Machine-learning estimates for materials that may not exist (not first-principles results).

## La3Si2Pd3 (Cmcm)
ML-r²SCAN results
ρλ product along the best axis: 22 ×10⁻¹⁶ Ω m²

## rhombohedral CaPd2Cu (R3m)
ML-r²SCAN results
ρλ product along the best axis: 15 ×10⁻¹⁶ Ω m²

## hexagonal Zr2MgAl3 (P6_3/mmc)
ML-r²SCAN results
ρλ product along the best axis: 20 ×10⁻¹⁶ Ω m²

## trigonal Cr3Nb6C11 (P-3m1)
ML-r2SCAN+U results
ρλ product along the best axis: 21 ×10⁻¹⁶ Ω m²

## V4Ga2C (I41/amd)
ML-r²SCAN results
ρλ product along the best axis: 25 ×10⁻¹⁶ Ω m²

## rhombohedral CoCrC2 (R3m)
ML-r²SCAN results
ρλ product along the best axis: 11 ×10⁻¹⁶ Ω m²

## tetragonal Zn3Sn3Rh5 (I4mm)
ML-r²SCAN results
ρλ product along the best axis: 13 ×10⁻¹⁶ Ω m²

## tetragonal Ni9GaSn2 (P4/mmm)
ML-r²SCAN results
ρλ product along the best axis: 23 ×10⁻¹⁶ Ω m²